Pd₂Co₂Ta₃ (space group I4/mmm, #139) was studied in ML-DFT-r2SCAN, where its ħω_p equals 3.50 eV.
Within ML-DFT-r2SCAN, AgNd₄HSO₉ (space group P1̄, #2) (remark: 4f levels left out) is found to have a predicted bandgap energy of 3.06 eV.
Within ML-DFT-HSE06, Y3ThO6 (space group P21/m) is found to have a predicted bandgap energy of 0.44 eV.
Within ML-r²SCAN+rVV10, amorphous Si53Co24Zr23 oxide (remark: a learned potential made the glass) is found to have a formation energy E_f of -2.92 eV/atom.
The (211) face of Pt₁₂Ru₂V₂Nb (space group P4/mmm, #123) was studied in ML-DFT-r2SCAN, where its ΔE_H* (r2SCAN) equals -0.69 eV.
Within ML-r²SCAN+rVV10, CrPaSi₂S₂ (space group I4/mmm, #139) is found to have a K_0 of 116 GPa.
GaCdPO (space group R3m, #160) was studied in ML-r²SCANh, where its E_f equals -0.96 eV/atom.
CoNi2Be3 (space group P63/mmc) was studied in ML-DFT-r2SCAN, where its E_f equals -0.31 eV/atom.
Within ML-DFT-r2SCAN, the (010) face of Rh₄HfScSi₂ (space group Amm2, #38) is found to have a work function Φ of 4.24 eV.
Ni vacancy diffusion in Ni₂AsTe₂ (space group P6₃/mmc, #194) (path: the easiest) was studied in ML-r²SCAN+rVV10 on a learned potential's paths, where its barrier height for migration equals 1.68 eV.
The (110) face of CdBi₂S₄ (space group Fd3̄m, #227) (from the bulk band edges) was studied in ML-DFT-HSE06, where its ionization potential equals 5.93 eV.
Within ML-DFT-r2SCAN, Sc₇Hf₅C₈ (space group R3m, #160) is found to have a predicted bandgap energy of 0.00 eV.
AlAg₃F₆ (space group Fm3̄m, #225) was studied in ML-DFT-r2SCAN, where its effective mass of electrons equals 0.51 m₀.
Within ML-r²SCAN+rVV10 with HSE06 band edges, cubic NiAl(110) on top of tetragonal Cu₂ZnGeSe₄(001) (remark: this method failed a lab check) is found to have a Schottky barrier Φ_n of 0.19 eV.
monoclinic LaTaO₄(100) covered by hexagonal MgTe(112̄0) was studied in ML-r²SCAN+rVV10 (remark: this method failed a lab check), where its ideal work of separation equals 0.84 J m-2.
Within ML-r²SCAN+U, the (101̄7) face of VGdMn₂O₆ (space group R3, #146) is found to have a surface energy of 0.97 J m-2.
Nb₂Si₂BiTe₅ (space group F4̄3m, #216) was studied in ML-r²SCAN+rVV10, where its E_f equals -0.25 eV/atom.
Cl on Se's site in CuBSeS (space group Cc) was studied in ML-r²SCAN with HSE06 band edges (remark: further charges may be stable), where its donor level (0/+1) above E_v equals 1.50 eV.
ZnP₂ (space group P2₁/c, #14) was studied in ML-DFT-r2SCAN, where its effective mass of electrons equals 0.45 m₀.
Nd vacancy diffusion in OsNdSi₃ (space group I4mm, #107) (path: the easiest) was studied in ML-r²SCAN on a learned potential's paths, where its barrier height for migration equals 3.22 eV.
Within ML-DFT-r2SCAN, the point defect V_O× in RhPd₃Na₄O₈ (space group C2/m, #12) (under oxygen-rich conditions) is found to have an energy of formation of 2.31 eV.
Within ML-DFT-r2SCAN, Ti₁₆Ca₇BaO₄₀ (space group Fmm2, #42) is found to have a predicted bandgap energy of 3.35 eV.
the largely disordered Ba₃Al–a-Al₂O₃ interface was studied in ML-DFT-r2SCAN (remark: a learned potential made the glass), where its ideal work of separation with unrelaxed surfaces equals 2.70 J m-2.
Zr on Si's site in Ag2ZnSiS4 (space group Pmn21) (in the growth that favours it most) was studied in ML-r²SCAN with HSE06 band edges (remark: further charges may be stable), where its midgap formation energy equals 0.93 eV.